ML estimates for materials that may not exist (not calculations).

Within ML-r²SCAN with HSE06 band edges, F substituting for O in AlYBa2O5 [P2_1/c] (remark: further charges may be stable) is found to have a trap level Et − Ev (0/+1) of 5.1 eV.
Within ML-HSE, Si substituting for Al in Al3InN4 [P4/m] (remark: further charges may be stable) is found to have a trap level Et − Ev (0/+1) of 3.5 eV.
Within ML-r²SCAN+rVV10 with HSE06 band edges, Te substituting for Sb in Sb2OS2 [P-1] (remark: further charges may be stable) is found to have a trap level Et − Ev (0/+1) of 1.9 eV.
Nd substituting for Sr in SnSrO3 [Pnma] was studied in ML-HSE (remark: further charges may be stable; 4f levels left out), where its trap level Et − Ev (0/+1) equals 3.6 eV.
F on S's site in AgScSnS3 [P321] was studied in ML-HSE (remark: further charges may be stable), where its trap level Et − Ev (0/+1) equals 1.4 eV.
Within ML-HSE, Al substituting for Zn in ZnSr2S3 [Pnma] (remark: further charges may be stable) is found to have a trap level Et − Ev (0/+1) of 3.2 eV.
Within ML-HSE, F substituting for O in Ti3Bi2O9 [Cc] (remark: further charges may be stable) is found to have a trap level Et − Ev (0/+1) of 3.3 eV.
Ge vacancy in Mg2SnGeP4 [I-4] was studied in ML-r²SCAN+rVV10 with HSE06 band edges (remark: further charges may be stable), where its trap level Et − Ev (0/+1) equals 0.5 eV.